Machine-learning estimates, not calculations

formula & method & ideal work of separation [J/m2] \\
\hline
Co$_{2}$FeSi (100) (Fm-3m)/ScS (100) (Fm-3m) interface & ML-estimated r2SCAN+rVV10 & 2.24 \\